Estimates, from a fitted model

Columns: ML-estimated hardness [GPa]; ML-estimated bulk modulus [gigapascals]; ML-estimated formation energy [eV/atom]
Bi0.1Sb1.9Te3: 0.62 36.7 -0.13
Ta0.98Re0.02: 1.56 201 -0.04
VCu2C: 5.7 176 -0.07
orthorhombic Fe0.0178As2Ir0.03Os0.08Ru0.8722 (Pnnm, No. 58): 9.5 156 -0.37
cubic TaYVGePd (Im-3m, No. 229): 7.0 142 -0.59
Pr5Sc2SiIr: 2.90 56 -0.51
Mo3.6Pt0.4: 7.0 278 -0.05
Y4Yb: 0.51 32.7 -0.02
NiMn3: 4.22 100 -0.14
FeBi2: 1.77 61 0.13
CaAs13: 3.28 42.4 -0.15
OsP: 12.7 263 -0.40
SmRu4Sb12: 4.66 100 -0.35
Tb4B13Rh: 20.2 175 -0.66
Hf10Sn8B12Pt3: 9.4 171 -0.77
Y0.94Ho0.06H1.9: 3.58 82 -0.78
Ce3Eu3Ag3GeS10: 2.35 56 -1.73
cubic Ba3CrO6 (Fm-3m, No. 225): 3.85 52 -2.69
Na6Tb3Al5Ru3O21: 7.9 109 -2.66
C14 YRu2: 5.3 173 -0.26
La3Al5S12: 3.59 62 -1.80
SrTl2Bi2TeS4: 0.78 37.1 -0.72
Ho2SnH2: 4.25 75 -0.76
K1.2Li0.8O: 1.60 39.4 -1.56